Surrogate-model predictions

- cubic RbBr(100)/cubic BAs(100): ML-estimated r²SCAN+rVV10 work of separation 0.4 J/m²
- Pm-3m TiRe(111) on C2/c BiO2(111): ML-estimated r²SCAN+rVV10 (remark: this method failed a lab check: work of separation) work of separation 6.83 J/m²
- trigonal TiTe₂(0001)/trigonal CaI₂(0001): ML-estimated r²SCAN+rVV10 (remark: this method failed a lab check: work of separation) work of separation 0.17 J/m²
- Pmmn Cu3Sn(100) on P-31m Ta2N(0001): ML-estimated r²SCAN+rVV10 work of separation 3.72 J/m²
- A15 Cr₃Si(111)/cubic Nb₃Sn(111): ML-estimated r²SCAN+rVV10 work of separation 4.57 J/m²
- orthorhombic AuSn₄(110)/cubic PrH₂(110): ML-estimated r²SCAN+rVV10 work of separation 1.43 J/m²
- Al(001)/TaN-ended TaN(0001) (ε-TaN type) interface: ML-estimated r²SCAN+rVV10 (remark: this method has passed no lab check, and failed one on pairs that react) work of separation 2.3 J/m²
- CuZn(110)/bixbyite-type Y₂O₃(110) interface: ML-estimated r²SCAN+rVV10 (remark: this method failed a lab check: a work of adhesion's change between two substrates) work of separation 1.07 J/m²
- orthorhombic ZrSi(010)/face-centered cubic Pd(100): ML-estimated r²SCAN+rVV10 work of separation 4.09 J/m²
- Fm-3m Pt(110) on P4/nmm LaOF(001): ML-estimated r²SCAN+rVV10 (remark: this method failed a lab check: work of separation) work of separation 1.15 J/m²
- orthorhombic PtGe(001)/tetragonal Mo₂N(001): ML-estimated r²SCAN+rVV10 work of separation 2.49 J/m²
- tetragonal SnF₄(001)/tetragonal BaTe₃(001): ML-estimated r²SCAN+rVV10 work of separation 0.2 J/m²
- orthorhombic Na₂PtO₂(001)/cubic HfPdSn(110): ML-estimated r²SCAN+rVV10 work of separation 1.52 J/m²
- hcp Er(101̄0)/hexagonal Tm(101̄0): ML-estimated r²SCAN+rVV10 work of separation 2.48 J/m²
- P-3m1 Ag2F(10-10) on Pm-3m ZrRh3(110): ML-estimated r²SCAN+rVV10 work of separation 3.05 J/m²
- cubic Tl₂PtCl₆(110)/trigonal MgBr₂(0001): ML-estimated r²SCAN+rVV10 work of separation 0.15 J/m²